crystal & symmetry & case & method & result \\
\hline
La2CoAs2RhC2 & I4mm & - & ML-r²SCAN & visible light transmission (VLT) through a 10 nm film 31.0 % \\
Ba3NP & Pa-3 & - & ML-r2SCAN+rVV10 & elastic modulus c12 28 GPa \\
Zr8TiCo2Si7Pd14 & P63/mmc & - & ML-r²SCAN & ħω_p,min 1.40 eV \\
Ge3Si & P-4m2 & - & ML-r2SCAN shifted to the HSE06 gap & zero-frequency electronic refractive index 3.70 \\
Cs2TlAs & Amm2 & - & ML-r2SCAN+rVV10 & energy of the next conduction band above the lowest one 0.73 eV \\
BaSr2Mg11Si & R-3m & - & ML-r²SCAN & ε2 at 2 eV excluding the intraband (Drude) term 16.8 \\
SrPt4Ga2 & P42/mnm & - & ML-r²SCAN & electronic density of states at the Fermi level N(EF) 0.395 per eV per atom \\
Y2GaBiTeSO8 & P-421m & at 300 K & ML-r²SCAN & phonon frequency at which cumulative κ_lat reaches 50% of the total 51.5 cm^-1 \\
Sn3Hg2Bi2As2 & R-3m & - & ML-r2SCAN+rVV10 & worst-axis ρ0λ 25.0 ×10⁻¹⁶ Ω m² \\
Ba2SrCa3Te6 & C2/m & - & ML-r2SCAN+rVV10 & P-wave velocity VP 3.76 km s⁻¹ \\
Li3Y2Zn4Ga4Cu3 & P-4m2 & - & ML-r²SCAN & reflectance R(λ_dip) 42.7 % \\
MgAu2(SeO4)4 & Cmmm & - & ML-HSE06 & sub-bandgap reflectance 0.082 \\